* Mg3Sc10N12 (space group R3): ML-r²SCAN electron effective mass m* 0.44 mₑ
* Be1 Mg3 S4 (space group P-43m): ML-r2SCAN+rVV10 isotopically pure average lattice thermal conductivity at 300 K (r2SCAN, BTE) 23.0 W/(m K)
* As1 I3 Pa2 (space group C2/m), (40-3) face: ML-r2SCAN+D4 electron work function 3.77 eV
* β-(Al0.75In0.25)2O3/β-(Al0.75Ga0.25)2O3, (010) orientation, at the in-plane lattice constant of β-Al0.25In0.25Ga1.5O3: an ML model of a dielectric-dependent hybrid + spin-orbit coupling (remark: this method failed a lab check) valence band lineup (β-Al1.5In0.5O3 measured from β-Al1.5Ga0.5O3) -0.12 eV
* ThO2(110) [Fm-3m] deposited on ZrO2(001) [P4_2/nmc]: ML-r2SCAN+rVV10 with HSE06 band edges valence band lineup (ThO2 measured from ZrO2) 0.76 eV
* omega-hafnium, Pt at infinite dilution: ML-r²SCAN solution energy E_sol (elemental solute reference) -1.02 eV
* YGa0.25Sc0.75O3/CaHfO3, (001) orientation, at the in-plane lattice constant of BiScO3: an ML model of a dielectric-dependent hybrid + spin-orbit coupling (remark: this method failed a lab check) valence band lineup (YGa0.25Sc0.75O3 measured from CaHfO3) 0.54 eV
* Ge1 Hg18 Pb2 S22 (space group P2/m): ML-HSEsol (remark: without LO-TO splitting) highest Γ-point phonon frequency 370 cm^-1